Estimates, from a fitted model

# ML-estimated optical dielectric constant
KFe3F10 (potassium iron fluoride): 2.39
Hf0.95Nd0.05O1.9 (hafnium neodymium oxide): 4.42
BaCl4Rb2: 2.57
Ga2SnS4 (gallium tin sulfide) (Fd-3m): 7.1
MgSnP2 (magnesium tin phosphide): 7.9
Ba3MgGeN4: 5.7
CdGa4WO10 (cadmium gallium tungsten oxide): 3.98
Al0.71Sc0.29N: 4.84
Dy2BaGa2O7 (dysprosium barium gallium oxide): 3.77
Cd0.39Sn0.61Se (cadmium tin selenide): 15.3
XeCl2: 3.96
Tb2GaSbO7: 3.88
HgAs2 (mercury arsenide): 15.5
Mg0.1Nb1.9Pb1.83O6.39 (Fd-3m): 5.9
LuLi(SeO4)2: 3.18
Ba2Fe12Co2O22 (R-3m): 5.3
strontium magnesium tantalate: 3.95
Al2Cu0.38Fe0.62Se4 (aluminum copper iron selenide): 6.3
NiPbS2 (nickel lead sulfide): 13.5
TbTm6CoS3O9: 4.51
Fe2.74Al0.098Ga0.002O4 (iron aluminum gallium oxide): 6.4
CuNb1.9N0.1O6: 4.94
scandium tribromide: 3.78
BaSr2Al2N4 (barium strontium aluminum nitride): 5.1
TmMnAsO (P4/nmm): 8.4
cadmium monohydride: 7.6
ytterbium trihydride: 7.3
HHfN: 7.2
Al0.1176B0.0024Ga0.38In0.5P: 8.9
Ga0.45In1.55Se3: 6.6
P0.03As0.97: 15.4
Pb1.83Mg0.5Nb1.5O6.39 (lead magnesium niobium oxide): 5.7